{"compound": "ZnCdSe (18.75% Zn)/Cd0.5625Mg0.4375S0.6875Te0.3125 heterojunction, strained to InP (001)", "method": "ML-HSE06 with spin–orbit coupling", "remark": "this method failed a lab check", "valence band offset E_v(Zn0.1875Cd0.8125Se) − E_v(Cd0.5625Mg0.4375S0.6875Te0.3125) [eV]": -0.14}
{"compound": "Zr6Sn12Te5Se10", "space_group": "#84", "method": "ML-PBEsol", "bulk resistivity at room temperature [μΩ cm]": 71}
{"compound": "Ta2O5 (110) [C2/c]/MgF2 (100) [P4_2/mnm] interface, fit 2", "method": "ML-r2SCAN+rVV10 with HSE06 band edges", "valence band offset E_v(Ta2O5) − E_v(MgF2) [eV]": 3.42}
{"compound": "Ag5Cu3S4", "space_group": "#135", "method": "ML-r2SCAN", "incompressibility [GPa]": 59}
{"compound": "LaMg9Zn3", "space_group": "#12", "method": "ML-r2SCAN", "shear modulus G [GPa]": 36.0}
{"compound": "CsHBrF", "space_group": "#6", "method": "ML-r2SCAN+rVV10", "hole effective mass [m_0]": 2.76}
{"compound": "Ca3NdFeSb4", "space_group": "#58", "method": "ML-r2SCAN", "formation energy per atom [eV per atom]": -0.97}
{"compound": "Cs4TaNb3O8F8", "space_group": "#13", "method": "ML-r2SCANh", "remark": "without LO-TO splitting", "highest Γ-point phonon frequency [cm-1]": 946}